Machine-learning estimates, not calculations

| compound | symmetry | system | theory | result |
|---|---|---|---|---|
| 2H-MoS2 | - | magnesium in place of one molybdenum atom paired with phosphorus on the sulfur site | ML-estimated HSE06 | binding energy (positive if they attract) (Mg_Mo(-1) + P_S(-1) → Mg_Mo–P_S(-2)) 0.2 eV |
| ZB GaAs | - | interstitial H next to interstitial K | ML-predicted HSE06 | binding energy evaluated at the valence band's top -0.13 eV |
| polar orthorhombic HfO2 | - | complex of a missing hafnium atom and a beryllium interstitial | ML-HSE06 | reaction energy gain for v_Hf(-4) + Be_i(+2) → v_Hf–Be_i(-2) 3.9 eV |
| θ-Al2O3 | - | complex of a Ga atom occupying an Al site and Zn on the Al site | estimated HSE06 | binding energy (Fermi level at mid-gap) -0.01 eV |
| C | Fd-3m | 1NN complex of a single Be atom replacing C with one Na atom in an interstitial position | surrogate HSE06 | binding energy when E_F lies at the valence band's top 1.71 eV |
| zinc-blende InP | - | nearest-neighbor pair of a K_i interstitial and the phosphorus vacancy | ML-predicted HSE06 | energy gain upon v_P(+1) + K_i(+1) → v_P–K_i(+2) 0.16 eV |
| diamond cubic Si | Fd-3m | nearest-neighbour configuration of an interstitial O atom and an extra Cu atom between lattice sites | ML-predicted HSE06 | binding energy of the pair in charge state 0 0.24 eV |
| Hf0.5Zr0.5O2 in hafnia's polar orthorhombic form, with Hf and Zr in alternate (001) planes | - | W on the Hf site beside B substituting for Zr | ML-estimated HSE06 | binding energy (positive if they attract) (B_Zr(-1) + W_Hf(0) → B_Zr–W_Hf(-1)) 0.29 eV |